Surrogate-model predictions

## monoclinic hafnium oxide (P21/c, No. 14), (O_i + Cu_i) complex
estimated HSE06 hybrid DFT results
association energy (isolated defects minus complex) for Cu_i^{+2} + O_i^{0} → (Cu_i-O_i)^{+2}: 0.26 eV